Predictions of a model fitted to DFT for known or invented materials (not calculations).

Within ML-HSE06 + SOC, the junction between In<sub>0.5</sub>Ga<sub>0.5</sub>P and InAs<sub>0.5</sub>P<sub>0.5</sub>, strained to GaAs (001) (remark: this method failed a lab check) is found to have an E<sub>v</sub>(In<sub>0.5</sub>Ga<sub>0.5</sub>P) - E<sub>v</sub>(InAs<sub>0.5</sub>P<sub>0.5</sub>) of -0.53 eV.

Within ML-r2SCAN+U, CoVO4 [I41md] is found to have an E<sub>form</sub> of -1.81 eV atom⁻¹.

Within ML-hybrid DFT (HSE06), Zn<sub>4</sub>Si<sub>8</sub>O<sub>17</sub>(BO<sub>3</sub>)<sub>2</sub> [#5] is found to have a predicted bandgap of 5.98 eV.

F-43m ZnTe(110) on Ama2 Sr2GeSe4(010) was studied in ML-r2SCAN+rVV10 with HSE06 band edges, where its E<sub>v</sub>(ZnTe) - E<sub>v</sub>(Sr<sub>2</sub>GeSe<sub>4</sub>) equals 0.76 eV.

Within ML-DFT (r2SCAN), ScMg<sub>2</sub>Pd [#63] is found to have a B<sub>0</sub> of 68 GPa.

The Si self-interstitial in Cs<sub>2</sub>SiTeSeS [#12] (optimal growth conditions for forming the defect) was studied in ML-r2SCAN+rVV10 with HSE06 band edges (remark: further charges may be stable), where its energy of defect formation with the Fermi level at the gap centre equals 2.66 eV.

Within ML-DFT (r2SCAN), the (221) surface of Mn3IrSn [P213] is found to have an E<sub>surf</sub> of 1.41 J/m^2.

Within ML-DFT (r2SCAN), a Mo<sub>3</sub>Os contact on ZnO (0001) is found to have an areal energy density of the interface of 0.78 J/m^2.

Within ML-hybrid DFT (HSE06), the (105) surface of NaSeO2 [I4/mmm] (from the bulk band edges) is found to have a VBM depth below vacuum of 5.78 eV.

Within an ML model of the study of adsorption in HSE06+D4 (starting from r2SCAN's structures), a (311) slab of Heusler Co<sub>2</sub>TiGa is found to have an energy change on oxygen adsorption using the HSE06 hybrid functional with Grimme's D4 dispersion of -2.04 eV.

Within ML-DFT (r2SCAN), Ba<sub>3</sub>Ga<sub>5</sub>Ni<sub>7</sub> [#87] is found to have a G of 25.4 GPa.

Ta(110) on MoN(0001) (δ-MoN structure) was studied in ML-r2SCAN+rVV10 (remark: this method failed a lab check), where its separation work equals 5.54 J/m^2.